* cubic ThRh₃B (Pm3̄m): ML-r2SCAN absorption cross section per unit volume of a small sphere in water from 700 to 1350 nm 3.84 μm²/μm³
* trigonal Y₃Bi₂Se (P3̄m1): ML-r2SCAN+rVV10 absorption cross section per unit volume of a small sphere in water from 700 to 1350 nm 8.7 μm²/μm³
* orthorhombic YScIr₂In₄ (Amm2): ML-r2SCAN absorption cross section per unit volume of a small sphere in water from 700 to 1350 nm 6.11 μm²/μm³
* orthorhombic NbNiZn₂ (Pnma): ML-r2SCAN absorption cross section per unit volume of a small sphere in water from 700 to 1350 nm 4.28 μm²/μm³
* monoclinic CaPdPt (P2/m): ML-r2SCAN absorption cross section per unit volume of a small sphere in water from 700 to 1350 nm 4.84 μm²/μm³
* monoclinic Ca₂YNi₄Sc₂ (C2/m): ML-r2SCAN absorption cross section per unit volume of a small sphere in water from 700 to 1350 nm 6.38 μm²/μm³
* trigonal Zr₂ScO₆ (P3̄1m): ML-r2SCAN absorption cross section per unit volume of a small sphere in water from 700 to 1350 nm 10.0 μm²/μm³
* rhombohedral Al₄V₂FeRu (R3m): ML-r2SCAN absorption cross section per unit volume of a small sphere in water from 700 to 1350 nm 3.78 μm²/μm³
* tetragonal Y₃SiS₄ (I4̄2m): ML-r2SCAN+rVV10 absorption cross section per unit volume of a small sphere in water from 700 to 1350 nm 9.7 μm²/μm³
* orthorhombic Zr₂Ti₃Zn₆In₃ (Pmmn): ML-r2SCAN absorption cross section per unit volume of a small sphere in water from 700 to 1350 nm 5.25 μm²/μm³
* tetragonal HfIr₂Ga₂ (I4/mmm): ML-r2SCAN absorption cross section per unit volume of a small sphere in water from 700 to 1350 nm 6.32 μm²/μm³
* tetragonal La₃Pd₂Ag (P4/mmm): ML-r2SCAN absorption cross section per unit volume of a small sphere in water from 700 to 1350 nm 8.9 μm²/μm³
* tetragonal Y₂Fe₃AuSn₄ (P4̄m2): ML-r2SCAN absorption cross section per unit volume of a small sphere in water from 700 to 1350 nm 6.11 μm²/μm³
* cubic WCo₄Pt (F4̄3m): ML-r2SCAN absorption cross section per unit volume of a small sphere in water from 700 to 1350 nm 3.48 μm²/μm³
* Ca2RhSnGe (C2/m): ML-r2SCAN absorption cross section per unit volume of a small sphere in water from 700 to 1350 nm 7.12 μm²/μm³
* cubic ZnZr₂As₄ (Fd3̄m): ML-r2SCAN absorption cross section per unit volume of a small sphere in water from 700 to 1350 nm 6.65 μm²/μm³
* Sr2Ca5YAlAg3Ge7 (P4mm): ML-r2SCAN absorption cross section per unit volume of a small sphere in water from 700 to 1350 nm 6.76 μm²/μm³
* rhombohedral Ca₄SnAg₂ (R3̄m): ML-r2SCAN absorption cross section per unit volume of a small sphere in water from 700 to 1350 nm 5.61 μm²/μm³
* Mg5ZrAg4 (P4/mmm): ML-r2SCAN absorption cross section per unit volume of a small sphere in water from 700 to 1350 nm 3.63 μm²/μm³
* monoclinic Sc₄BI₂Cl₃ (C2/m): ML-r2SCAN absorption cross section per unit volume of a small sphere in water from 700 to 1350 nm 7.57 μm²/μm³
* Co2PdPt3 (P4/mmm): ML-r2SCAN absorption cross section per unit volume of a small sphere in water from 700 to 1350 nm 3.08 μm²/μm³
* tetragonal ScRhMgSi₂ (I4̄m2): ML-r2SCAN absorption cross section per unit volume of a small sphere in water from 700 to 1350 nm 5.70 μm²/μm³
* hexagonal ScY₂Sn₃ (P6̄2m): ML-r2SCAN absorption cross section per unit volume of a small sphere in water from 700 to 1350 nm 5.63 μm²/μm³
* hexagonal LaSc₂B₆ (P6/mmm): ML-r2SCAN absorption cross section per unit volume of a small sphere in water from 700 to 1350 nm 10.4 μm²/μm³
* hexagonal Y₂PdSi₃ (P6/mmm): ML-r2SCAN absorption cross section per unit volume of a small sphere in water from 700 to 1350 nm 5.35 μm²/μm³
* monoclinic La₃Au₄In₂ (C2/m): ML-r2SCAN absorption cross section per unit volume of a small sphere in water from 700 to 1350 nm 5.71 μm²/μm³
* hexagonal Ta₂PtP (P6₃/mmc): ML-r2SCAN absorption cross section per unit volume of a small sphere in water from 700 to 1350 nm 4.47 μm²/μm³
* Sc3CdO (P63/m): ML-r2SCAN absorption cross section per unit volume of a small sphere in water from 700 to 1350 nm 6.19 μm²/μm³
* CaYNi4Si4 (P4/mmm): ML-r2SCAN absorption cross section per unit volume of a small sphere in water from 700 to 1350 nm 6.88 μm²/μm³
* monoclinic Zr₃Si₄GeMo₄ (P2₁/m): ML-r2SCAN absorption cross section per unit volume of a small sphere in water from 700 to 1350 nm 4.76 μm²/μm³
* Sc16Fe3As2S10O8 (Pn-3): ML-r2SCAN absorption cross section per unit volume of a small sphere in water from 700 to 1350 nm 6.53 μm²/μm³
* orthorhombic Ca₅Si₆ (Cmmm): ML-r2SCAN absorption cross section per unit volume of a small sphere in water from 700 to 1350 nm 11.3 μm²/μm³